# Output of a DFT surrogate for real and hypothetical materials (not simulated directly)

## NiAl2O4 [Pm-3, #200], Mg replacing Al (MgAl)
ML-DFT-HSE06 results
remark: further charges may be stable
transition level above valence band (0/-1): 0.5 eV

## BiTiS3 [Pnma], (110) surface
ML-DFT-r2SCAN results
adsorption energy of H by r2SCAN: 0.1 eV

## (001) Sr2SnSi2 surface [Cmmm, #65]
ML-DFT-PBEsol results
surface energy: 0.7 J/m2

## R-3m BaSiF6(10-10) with a Fm-3m Al(100) overlayer
ML-r²SCAN+rVV10 with HSE06 band edges results
remark: this method failed a lab check
electron barrier: 3.6 eV

## I4/mmm SrO2(001)/I4/mmm XeF2(101) interface, coincidence cell 3
ML-r²SCAN+rVV10 with HSE06 band edges results
valence offset (film less substrate): 2.3 eV

## Ba2PtGa10 [I4/mmm, #139]
ML-DFT-r2SCAN results
shear modulus: 33 GPa

## Cmcm ZrTe5(010)/R3m Sb2TeSe2(0001)
ML-r²SCAN+rVV10 results
remark: this method failed a lab check
work of separation: 0.3 J/m²

## Si3Sb2Pd [P3m1, #156]
ML-DFT-HSE06 results
predicted band gap: 0.0 eV

## Cs2CO3 [P21/c, #14], Cs interstitial (Cs_i)
ML-r²SCAN with HSE06 band edges results
remark: further charges may be stable
transition level above valence band (+1/0): 4.6 eV

## Sr8Pt2Zn3 [C2/m, #12]
ML-DFT-r2SCAN results
predicted band gap: 0.0 eV

## Nb2Cr3Si [R-3m]
ML-DFT-r2SCAN results
bulk modulus: 241 GPa

## PtTe2/GaAs(100)
ML-DFT-r2SCAN results
interface energy: 0.7 J/m²

## Sc2PtAg [P4/mmm, #123]
ML-DFT-r2SCAN results
shear modulus: 38 GPa

## SrGaAlS4 [P4/nbm, #125], vanadium replacing Al, optimal growth conditions for forming the defect
ML-r²SCAN with HSE06 band edges results
remark: further charges may be stable
formation energy with Fermi level in mid gap: 0.6 eV

## PtSn/Si(111)
ML-DFT-r2SCAN results
interface energy: 0.3 J/m²

## I4/mmm PbF4(001)/Fd-3m Si(110), coincidence cell 3
ML-r²SCAN+rVV10 results
remark: this method failed a lab check
work of separation: 4.3 J/m²